{"compound": "film of Cd3Al on amorphous ZrO2", "method": "ML-r2SCAN", "remark": "a learned potential made the glass; this method failed a lab check", "effective work function [eV]": 3.7}
{"compound": "SbAlO3", "space_group": "P21/c, no. 14", "method": "ML-r2SCAN+rVV10", "hole mass [m_e]": 1.9}
{"compound": "YMgFe2 (10-11) surface", "space_group": "P63/mmc, no. 194", "method": "ML-r2SCAN", "surface energy [J/m²]": 1.3}
{"compound": "Y12.8Si10.8Ta10.1O66.2 glass", "method": "ML-HSE06", "remark": "a learned potential made the glass", "predicted gap with tail states [eV]": 5.1}
{"compound": "Sc2ZrNi4Ge2Si2", "space_group": "Immm, no. 71", "method": "ML-r2SCAN", "plasma frequency [eV]": 2.7}
{"compound": "film of NiAg on amorphous ZrO2", "method": "ML-r2SCAN", "remark": "a learned potential made the glass; this method failed a lab check", "effective work function [eV]": 4.1}
{"compound": "Li7IrO6", "space_group": "R3, no. 146", "method": "ML-r2SCAN", "predicted band gap [eV]": 0.3}
{"compound": "Ca3N2", "space_group": "P-1", "method": "ML-r2SCAN", "bulk modulus [GPa]": 66}
{"compound": "Ag2CdGeTeSe3", "space_group": "P1, no. 1", "method": "ML-r2SCAN", "bulk modulus [GPa]": 45}
{"compound": "Ba2CaB6O12", "space_group": "R-3, no. 148", "system": "vacancy-mediated boron self-diffusion, ion charge: 2, path: the easiest", "method": "ML-HSE06 on a learned potential's paths", "migration barrier [eV]": 1.3}
{"compound": "FeNi4Au3", "space_group": "C2/m, no. 12", "method": "ML-r2SCAN", "plasma frequency [eV]": 5.4}
{"compound": "CaBeSe2", "space_group": "P1", "method": "ML-r2SCAN+rVV10", "predicted band gap [eV]": 2.8}
{"compound": "Mg2AlTe4", "space_group": "Fd-3m", "method": "ML-r2SCAN", "formation energy [eV per atom]": -0.7}
{"compound": "ScMg2ZrAg2Au2", "space_group": "P-3m1, no. 164", "method": "ML-r2SCAN", "predicted band gap [eV]": 0.0}
{"compound": "C7H10O4S2", "space_group": "Cc, no. 9", "method": "ML-HSE06", "predicted band gap [eV]": 4.4}
{"compound": "Pm-3m CsCl(110) on Im-3m W(110)", "method": "ML-r2SCAN+rVV10", "remark": "this method failed a lab check", "work of separation [J/m²]": 0.7}
{"compound": "Mn6Ge2B (21-30) surface", "space_group": "P-62m, no. 189", "method": "ML-r2SCAN", "work function [eV]": 4.2}
{"compound": "antifluorite K2Te(111)/tetragonal LuPO4(110) junction", "method": "ML-r2SCAN+rVV10 with HSE06 band edges", "valence offset (film less substrate) [eV]": 4.3}
{"compound": "TiAu3Cr8", "space_group": "P3m1, no. 156", "method": "ML-r2SCAN", "plasma frequency [eV]": 1.7}
{"compound": "BaTiSe3 (barium titanium selenide)", "space_group": "P212121, no. 19", "method": "ML-r2SCAN", "mean linear thermal expansion at 300 K [ppm/K]": 19}
{"compound": "AlN/In0.125Al0.625Ga0.25N heterojunction on AlN(0001)", "method": "ML-HSE06 + spin-orbit coupling", "remark": "this method failed a lab check", "hole barrier from the first layer into the second [eV]": -0.6}
{"compound": "Lu5CN4", "space_group": "I4/m", "method": "ML-r2SCAN", "bulk modulus [GPa]": 179}
{"compound": "Cmcm Nb2B3(010) on Pnma GeSe(001)", "method": "ML-r2SCAN+rVV10 with HSE06 band edges", "remark": "this method failed a lab check", "electron barrier [eV]": 0.7}
{"compound": "La2Er3Ag5Se10", "space_group": "P21, no. 4", "method": "ML-PBE0", "formation energy [eV per atom]": -1.5}